These calculated values have been blurred a little, so none is exact

* diamond cubic Si (space group Fd-3m), Ga substituting for Si next to a Cr interstitial: approximate HSE06 thermodynamic +1/0 level above the valence band 0.63 eV
* baddeleyite (ZrO2), C_O-Y_Zr complex: approximate HSE06 0/-1 level, VBM-referenced 3.31 eV
* monoclinic HfO2, nearest-neighbor pair of Zr on the Hf site and a Ba atom occupying a Hf site: approximate HSE06 (remark: the host may rearrange around Ba_Hf–Zr_Hf(0)) ε(0/-2) − E_V 1.57 eV
* crystalline InGaZnO4, with Ga and Zn ordered in rows, substitutional Si on the Ga sublattice next to a missing Ga atom: approximate HSE06 (remark: the host may rearrange around Si_Ga–v_Ga(+1); Si_Ga–v_Ga can rearrange into a lower defect) +1/-2 ionization level above the VBM 1.27 eV
* monoclinic Ga2O3, In at a site normally held by Ga immediately neighbouring Zn on the Ga sublattice: approximate HSE06 transition level above valence band (0/-1) 1.12 eV
* 4H-SiC, nitrogen interstitial beside titanium on the silicon site: approximate HSE06 (remark: Ti_Si–N_i can rearrange into a lower defect) +2/+1 charge-state transition energy above the VBM 0.41 eV
* zircon, ZrSiO4, Y at a site normally held by Zr and one Y atom in place of a host Zr atom side by side: approximate HSE06 -1/-2 level relative to the VBM 1.39 eV
* beta-Si3N4, boron on the silicon site paired with phosphorus on the silicon site: approximate HSE06 (remark: some electrons of B_Si–P_Si(-4) may be the host's own; B_Si–P_Si(-4) may not be converged) ε(-2/-4) − E_V 5.4 eV
* zinc-blende BAs, silicon in place of one boron atom beside an arsenic atom occupying a boron site: approximate HSE06 transition level above valence band (+2/+1) 0.78 eV
* wurtzite AlN (space group P63mc), Ga in place of one Al atom next to the Al vacancy: approximate HSE06 (remark: Ga_Al–v_Al can rearrange into a lower defect) E(0/-1) − E_VBM 1.88 eV
* hexagonal La2O3, complex of Al in place of one La atom and a Sr_La substitution: approximate HSE06 0/-1 ionization level above the VBM 1.45 eV
* zinc-blende GaP, single N atom replacing P next to the O-on-P substitution: approximate HSE06 ε(0/-1) referenced to the valence band edge 1.35 eV
* bulk 2H-WSe2, 1NN complex of substitutional Cl on the Se site with the V_Se defect: approximate HSE06 ε(0/-1) referenced to the valence band edge 1.68 eV
* α-quartz SiO2, F on O's site next to Sn on Si's site: approximate HSE06 (remark: the host may rearrange around F_O–Sn_Si(-1)) position of the 0/-1 level above the VBM 4.21 eV
* zinc-blende AlAs (space group F-43m), first-neighbour pair formed by Si substituting for Al and a vacant Al site: approximate HSE06 (remark: Si_Al–v_Al can rearrange into a lower defect) transition level above valence band (+1/0) 0.24 eV
* fluorite CaF2, O on F's site: approximate HSE06 (remark: the host may rearrange around O_F(+1)) ε(+1/0) above the valence band maximum 2.09 eV
* diamond-cubic Ge (space group Fd-3m), nitrogen on the germanium site beside boron on the germanium site: approximate HSE06 ε(-3/-4) − E_V 0.16 eV
* HfZrO4 (space group Pc), substitutional W on the Hf sublattice, an ordered alloy: approximate HSE06 (remark: some electrons of W_Hf(-3) may be the host's own; some electrons of W_Hf(-4) may be the host's own) location of ε(-3/-4) above the valence band edge 5.04 eV
* diamond, complex of As in place of one C atom and O in place of one C atom: approximate HSE06 (remark: As_C–O_C(0) has rearranged away from the named sites) ε(+1/0) referenced to the valence band edge 2.34 eV
* zinc-blende GaAs, substitutional Ga on the As sublattice: approximate HSE06 thermodynamic charge transition level (0/-1) from the valence band 0.17 eV
* bixbyite Y2O3, Al at an Y site paired with a Ge_Y substitution: approximate HSE06 (remark: some electrons of Al_Y–Ge_Y(-3) may be the host's own) ε(-1/-3) referenced to the valence band edge 5.26 eV
* wurtzite GaN, complex of Ca replacing a Ga atom and Mn substituting for Ga: approximate HSE06 E(+1/0) − E_VBM 1.03 eV
* cassiterite (SnO2), Al on the Sn site: approximate HSE06 transition level above valence band (+1/0) 0.09 eV
* anatase TiO2 (space group I41/amd), Al on Ti's site next to Y on Ti's site: approximate HSE06 0/-2 level relative to the VBM 1.12 eV